Predictions of a model fitted to DFT for real and hypothetical materials.

[an ML model of the study of adsorption in HSE06+D4 (starting from r2SCAN's structures)] Y₃Rh₂Zn₉ [Immm], (111)-oriented surface: HSE06+D4 adsorption energy of hydrogen = -0.71 eV
[ML-r2SCAN] UTiN₂ [Pnma], (101)-oriented surface: ΔE_N* (r2SCAN) = -1.96 eV
[ML-RPBE] Ti8Bi2Te [C2/m], (001) surface: RPBE-calculated adsorption energy E_ads for OH = -1.98 eV
[an ML model of the study of adsorption in HSE06+D4 (starting from r2SCAN's structures)] Ti₃TcZn₂ [P4/mmm], (001)-oriented surface: HSE06+D4 adsorption energy of chlorine = -2.65 eV
[ML-RPBE] MnCuGe [P6₃/mmc], (0001)-oriented surface: H adsorption energy (RPBE) = 0.11 eV
[an ML model of the study of adsorption in HSE06 (starting from r2SCAN's structures)] BeScCoO₄ [Pnma], (100)-oriented surface: HSE06 adsorption energy of OH = 0.52 eV
[ML-r2SCAN] Ti₃Ga [Pm3̄n], (100)-oriented surface: ΔE_S* (r2SCAN) = -3.88 eV
[ML-r2SCAN] Ba₃MgSn₃ [C2/m], (201̄)-oriented surface: ΔE_H* (r2SCAN) = -0.15 eV
[ML-r2SCAN] TaV3Cr2P12 [P4/nbm], (001) surface: OH adsorption energy using the regularized-restored SCAN (r²SCAN) functional = -0.33 eV
[ML-RPBE] C14 LuTc₂, (0001)-oriented surface: RPBE-calculated adsorption energy E_ads for OH = -1.60 eV
[ML-RPBE] Ga₂Te [I4/mmm], (110)-oriented surface: C adsorption energy (RPBE) = 4.15 eV
[an ML model of the study of adsorption in HSE06 (starting from r2SCAN's structures)] La₂CoAl₈ [P4/mmm], (102)-oriented surface: HSE06 adsorption energy of CO = -1.74 eV
[an ML model of the study of adsorption in HSE06+D4 (starting from r2SCAN's structures)] KNb₂O₅ [Cmcm], (100)-oriented surface: ΔE_ads(CO) at the HSE06-D4 level = -0.68 eV
[an ML model of the study of adsorption in HSE06+D4 (starting from r2SCAN+rVV10's structures)] Ga₁₅SnO₂₄ [R3̄], (022̄1)-oriented surface: HSE06+D4 adsorption energy of sulfur = -0.57 eV
[ML-r2SCAN] HfNiAl2 [Cmcm], (130) surface: ΔE_H* (r2SCAN) = -0.94 eV
[an ML model of the study of adsorption in HSE06 (starting from r2SCAN+rVV10's structures)] HfC [Fm-3m], (100) surface: HSE06-calculated sulfur adsorption energy ΔE_S = -1.04 eV
[ML-RPBE] Hf₂NiGe₂ [C2/m], (101)-oriented surface: H adsorption energy (RPBE) = -0.71 eV
[ML-RPBE] Ca₈La₂NpO₁₂ [Fm3̄m], (110)-oriented surface: O adsorption energy (RPBE) = -1.50 eV
[ML-RPBE] Gd₂O₂In [Cmmm], (010)-oriented surface: N adsorption energy (RPBE) = -0.68 eV
[an ML model of the study of adsorption in HSE06 (starting from r2SCAN's structures)] Ti₂AgN [P6₃/mmc], (0001)-oriented surface: HSE06-calculated sulfur adsorption energy ΔE_S = -3.70 eV
[an ML model of the study of adsorption in HSE06+D4 (starting from r2SCAN's structures)] MgNi₂P [Fm3̄m], (110)-oriented surface: HSE06+D4 adsorption energy of hydrogen = -0.72 eV
[an ML model of the study of adsorption in HSE06 (starting from r2SCAN's structures)] YTi3As2 [I4mm], (001) surface: HSE06-calculated hydrogen adsorption energy ΔE_H = -0.48 eV
[an ML model of the study of adsorption in HSE06 (starting from r2SCAN's structures)] SiNi₂Al [Fm3̄m], (331)-oriented surface: HSE06 adsorption energy of CO = -1.03 eV
[ML-BEEF-vdW, on RPBE's structures] La2SiC [P1], (100) surface: BEEF-vdW hydrogen adsorption energy E_ads = -0.64 eV